Machine-learning estimates, not calculations

compound & space group & system & theory & remark & result \\
\hline
rhombohedral LaAlO3 & R-3c & nearest-neighbour pair of substitutional As on the La site and Zn on the La sublattice & ML-HSE06 & - & neutral binding energy 2.23 eV \\
alpha-quartz GeO2 & P3121 & complex of Te occupying one O site and a single Li interstitial at nearest-neighbour separation & ML-estimated HSE06 & shallow levels aren't counted & CBM-referenced depth of ε(+1/-1) 0.84 eV \\
beta-SiC & - & first-neighbour pair formed by Na substituting for Si and a single S atom replacing C & ML-HSE06 & shallow levels aren't counted & transition level above valence band (+1/0) 0.47 eV \\
cubic BN & - & Pt(i) [0] & ML-HSE06 & - & migration enthalpy 1.52 eV \\